Estimated by a model fitted to DFT

With surrogate HSE06, we obtain for the nearest-neighbour configuration of Ga on the O sublattice and one C atom in place of a host Si atom in orthorhombic Si2N2O (remark: shallow levels aren't counted) a ε(+1/0) referenced to the valence band edge of 2.83 eV. With ML-HSE06, we obtain for the Te-on-C substitution and the Sn-on-C substitution on neighbouring sites in diamond (C) (remark: shallow levels aren't counted) a +1/0 level, VBM-referenced of 2.98 eV. With ML-HSE06, we obtain for a nearest-neighbor pair of a V_Si vacancy and substitutional tin on the silicon sublattice in α-quartz SiO2 (remark: shallow levels aren't counted) a ε(-1/-2) − E_V of 4.95 eV. With surrogate HSE06, we obtain for the Cu_i-O_i complex in SiGe, ordered as zinc blende (the real alloy is random) (remark: shallow levels aren't counted) a thermodynamic +1/-1 level above the valence band of 1 eV. Calculations on the Hf_In substitutional defect as a nearest neighbour of a single Mn interstitial in zinc-blende InP [F-43m] with ML-predicted HSE06 (remark: shallow levels aren't counted) yield a +3/+2 level relative to the VBM of 0.12 eV. Calculations on Fe on Al's site next to Ge on Al's site in α-Al2O3 with estimated HSE06 (remark: shallow levels aren't counted) yield a location of ε(+3/+2) above the valence band edge of 0.03 eV. With estimated HSE06, we obtain for a nearest-neighbor pair of a Si_O substitution and substitutional silicon on the oxygen sublattice in hexagonal La2O3 [P-3m1] (remark: shallow levels aren't counted) a transition level above valence band (+6/+4) of 2.17 eV. With ML-HSE06, we obtain for a complex of iron on the hafnium site and a H_i interstitial in HfO2 [Pca21] (remark: shallow levels aren't counted) a ε(+2/+1) − E_V of 0.61 eV. Calculations on a vacancy of Si next to interstitial K in beta-Si3N4 with surrogate HSE06 (remark: shallow levels aren't counted) yield a -1/-2 charge-state transition energy above the VBM of 2.34 eV. With estimated HSE06, we obtain for the nearest-neighbour configuration of one Ag atom in place of a host Si atom and Al occupying one Si site in diamond cubic Si [Fd-3m] (remark: shallow levels aren't counted) a transition level above valence band (+1/0) of 0.11 eV. With surrogate HSE06, we obtain for B on Ga's site next to Na on Ga's site in wurtzite GaN (remark: shallow levels aren't counted) a 0/-1 thermodynamic level (from VBM) of 0.7 eV. Calculations on substitutional C on the Zn site immediately neighbouring the C_O substitutional defect in wurtzite ZnO with surrogate HSE06 (remark: shallow levels aren't counted) yield an energy of the +4/+2 transition above the valence band top of 0.72 eV. Calculations on a nearest-neighbor pair of a Si_Ga substitution and sodium at a gallium site in β-Ga2O3 with surrogate HSE06 (remark: shallow levels aren't counted) yield a +1/0 ionization level above the VBM of 0.87 eV. With ML-estimated HSE06, we obtain for a nearest-neighbor pair of Li substituting for Hf and F substituting for O in Hf0.5Zr0.5O2 in hafnia's polar orthorhombic form, with Hf and Zr in alternate (001) planes (remark: shallow levels aren't counted) a location of ε(0/-2) above the valence band edge of 1.43 eV. Calculations on one Ti atom in place of a host Be atom paired with H at an interstitial site at nearest-neighbour distance in wurtzite BeO with ML-predicted HSE06 (remark: shallow levels aren't counted) yield a transition level above valence band (+1/0) of 4.95 eV. With ML-predicted HSE06, we obtain for a nearest-neighbor pair of substitutional carbon on the nitrogen sublattice and an arsenic atom occupying a nitrogen site in wurtzite AlN [P63mc] (remark: shallow levels aren't counted) a 0/-1 thermodynamic level (from VBM) of 2.32 eV. Calculations on Li at a Ga site beside Be replacing a Zn atom in InGaZnO4 [P2/m] (an ordered alloy) with ML-predicted HSE06 (remark: shallow levels aren't counted) yield a (-1/-2) level measured from the valence band maximum of 1.31 eV. With estimated HSE06, we obtain for a nearest-neighbor pair of an In atom occupying a C site and F replacing a C atom in 4H-SiC (remark: shallow levels aren't counted) a 0/-1 thermodynamic level (from VBM) of 3.05 eV. Calculations on the nearest-neighbour pair of a vacancy left by a missing As atom and a single Na interstitial in cubic BAs with ML-estimated HSE06 (remark: shallow levels aren't counted) yield a +2/+1 level relative to the VBM of 0.19 eV. Calculations on the Cu-on-Ge substitution immediately neighbouring a single Be atom replacing Ge in quartz-type GeO2 with ML-predicted HSE06 (remark: shallow levels aren't counted) yield a thermodynamic -4/-5 level above the valence band of 5.02 eV. With ML-predicted HSE06, we obtain for W at a site normally held by Zr in the first coordination shell of an interstitial H atom in monoclinic ZrO2 (remark: shallow levels aren't counted) a (0/-1) level measured from the valence band maximum of 4.4 eV. With surrogate HSE06, we obtain for the Ag_W-Ca_W complex in 2H-WS2 [P63/mmc] (remark: shallow levels aren't counted) a transition level above valence band (-1/-2) of 0.83 eV. Calculations on a single Ga atom replacing Cd adjacent to the F-on-Te substitution in zinc-blende CdTe with ML-predicted HSE06 (remark: shallow levels aren't counted) yield a thermodynamic +2/0 level above the valence band of 1.07 eV. Calculations on an extra Li atom between lattice sites with the Ag_Ti substitutional defect as its nearest neighbour in rutile (TiO2) with ML-estimated HSE06 (remark: shallow levels aren't counted) yield a E(+2/+1) − E_VBM of 0.24 eV.